Machine-learning estimates for known or invented materials (not first-principles results)

compound; space group; theory; result
tetragonal DyNb9FeMo6C5; #129; ML-DFT-r2SCAN; shear modulus μ 108 GPa
cubic LiSrH3 (lithium strontium hydride); #221; ML-DFT-r2SCAN; static dielectric constant κ 14.0
cubic V3Ti3Al2; #230; ML-r2SCAN, quasi-harmonic to first order; αV/3 at 300 K (r2SCAN) 8.7 10⁻⁶/K
monoclinic Li4PN3; #9; ML-DFT-HSE06; predicted band gap 4.34 eV